Compound & Symmetry & System & Theory & Remark & Result \\
\hline
rhombohedral ScCl$_3$ (scandium(III) chloride) & R$\bar{3}$ & - & ML-r2SCAN and r2SCAN+rVV10 & - & static relative permittivity 6.6 \\
PbZrO$_3$/Pb$_{0.5}$Ca$_{0.5}$SnO$_3$ heterojunction on SrZrO$_3$(001) & - & - & an ML model of a dielectric-dependent hybrid + spin-orbit coupling & this method failed a lab check & conduction band discontinuity ΔE$_c$ (positive if higher in Ca$_{0.5}$Pb$_{0.5}$SnO$_3$) -0.52 eV \\
interface between TiAl (101) and B-terminated aluminium diboride-type ZrB$_2$ (0001) & - & - & ML-r2SCAN+rVV10 & this method failed a lab check & W$_{sep}$ 5.51 J m-2 \\
monoclinic K$_4$Te$_4$Th & P2$_1$/c & calculated at 300 K & ML-r2SCAN+rVV10 & - & κ$_L$ (isotopically pure) 0.53 W/(m·K) \\
LiLa2S3 & P-3m1 & - & ML-r2SCAN & - & predicted electronic band gap 0.00 eV \\
monoclinic AsCa$_6$PSb$_2$ & P2$_1$/c & C substitutional on As & ML-r2SCAN+rVV10 with HSE06 band edges & further charges may be stable & acceptor ionization energy (0/-) 0.82 eV \\
CaNiS2 & Pmna & neutral Ca vacancy, Ca-rich & ML-r2SCAN & - & defect formation energy 5.89 eV \\
C13H11N3O2 & P-1 & C on N's site, in the growth that favours it most & ML-r2SCAN+rVV10 with HSE06 band edges & further charges may be stable & formation energy (E$_F$ = E$_g$/2) 1.12 eV \\
Co3SnC & Pm-3m & Co and Sn on each other's sites, charge: 0 & ML-r2SCAN & - & close anti-site pair energy 3.58 eV \\
orthorhombic Ba$_3$Ir & Cmcm & - & ML-r2SCAN+rVV10 & - & plasma frequency 2.27 eV \\
LuRhSb & P-62m & - & ML-HSE06 & - & predicted electronic band gap 0.00 eV \\
In$_{0.1875}$Al$_{0.125}$Ga$_{0.6875}$As$_{0.625}$P$_{0.375}$/Zn$_{0.75}$Mg$_{0.25}$S$_{0.5}$Se$_{0.3125}$Te$_{0.1875}$ heterojunction on GaAs(001) & - & - & ML-HSE06 + spin-orbit coupling & this method failed a lab check & valence band discontinuity ΔE$_v$ (positive if higher in In$_{0.1875}$Al$_{0.125}$Ga$_{0.6875}$As$_{0.625}$P$_{0.375}$) 0.72 eV \\
monoclinic CrNiS$_4$Ti & Cm & (0 1 0) surface plane & ML-r2SCAN+rVV10 & - & specific surface energy 1.00 J m-2 \\
BiSbCl8 & P21/c & - & ML-r2SCAN+D4 & - & predicted electronic band gap 2.10 eV \\
W$_3$Al/a-HfO$_2$ interface & - & - & ML-r2SCAN & a learned potential made the glass & unrelaxed interfacial separation energy per unit area 2.55 J m-2 \\
Nb2Co2InSb & P-4m2 & (001) surface, from the bulk band edges & ML-HSE06 & - & valence band maximum below the vacuum level 4.47 eV \\